Estimated by a model fitted to DFT

| Formula | Symmetry | System | Theory | Result |
|---|---|---|---|---|
| wurtzite AlN | - | substitutional Nb impurity at the Al site paired with a substitutional P impurity at the N site (NbAl–PN) | ML-hybrid DFT (HSE06) | pairing energy (positive means attraction) for (Nb_Al-P_N) (q = +1) from Nb_Al (q = +1) + P_N (q = 0) 0.51 eV |
| wurtzite GaN | P6₃mc | substitutional Y impurity at the Ga site paired with the Li interstitial (Y_Ga–Liᵢ) | ML-hybrid DFT (HSE06) | pairing energy (positive means attraction) for Fermi energy at the valence band edge 0.11 eV |
| alpha-quartz SiO2 | P3221 | C on O's site next to a vacancy of Si | ML-hybrid DFT (HSE06) | pairing energy (positive means attraction) for (C_O-V_Si) (q = -2) from C_O (q = 0) + V_Si (q = -2) 5.29 eV |
| beta-Si3N4 | P63/m | Nb on Si's site next to Sc on Si's site | ML-predicted hybrid DFT (HSE06) | pairing energy (positive means attraction) for (Nb_Si-Sc_Si) (q = -1) from Nb_Si (q = 0) + Sc_Si (q = -1) 0.21 eV |
| zinc blende AlAs | - | substitutional Mg impurity at the Al site paired with a substitutional S impurity at the As site (MgAl–SAs) | ML-predicted hybrid DFT (HSE06) | pairing energy (positive means attraction) for (Mg_Al-S_As) (q = 0) from Mg_Al (q = -1) + S_As (q = +1) 0.86 eV |
| α-Al₂O₃ | - | substitutional As impurity at the Al site paired with the Cr interstitial (As_Al–Crᵢ) | ML-hybrid DFT (HSE06) | pairing energy (positive means attraction) for neutral pair from neutral constituents 1.51 eV |
| HfZrO₄ | Pc | substitutional F impurity at the O site paired with a substitutional Lu impurity at the Hf site (FO–LuHf), alloy with ordered site occupancy | ML-estimated hybrid DFT (HSE06) | pairing energy (positive means attraction) for Fermi energy at the conduction band edge 0.15 eV |
| diamond-cubic Ge | Fd-3m | Sb on Ge's site next to interstitial Cu | estimated hybrid DFT (HSE06) | pairing energy (positive means attraction) for neutral pair from neutral constituents -0.11 eV |
| wurtzite BeO | P6₃mc | substitutional C impurity at the O site paired with the N interstitial (C_O–Nᵢ) | estimated hybrid DFT (HSE06) | pairing energy (positive means attraction) for Fermi energy at the conduction band edge -1.64 eV |
| cubic Y₂O₃ | - | substitutional N impurity at the O site paired with a substitutional N impurity at the O site (NO–NO) | surrogate hybrid DFT (HSE06) | pairing energy (positive means attraction) for (N_O-N_O) (q = 0) from N_O (q = 0) + N_O (q = 0) 0.96 eV |
| ferroelectric orthorhombic HfO₂ | - | substitutional Al impurity at the Hf site paired with the N interstitial (Al_Hf–Nᵢ) | ML-hybrid DFT (HSE06) | pairing energy (positive means attraction) for (Al_Hf-Nᵢ) (q = +2) from Al_Hf (q = -1) + Nᵢ (q = +3) 2.36 eV |
| tetragonal GeO₂ | - | substitutional Ba impurity at the Ge site paired with a substitutional Sb impurity at the Ge site (BaGe–SbGe) | estimated hybrid DFT (HSE06) | pairing energy (positive means attraction) for (Ba_Ge-Sb_Ge) (q = +2) from Ba_Ge (q = +1) + Sb_Ge (q = +1) -0.03 eV |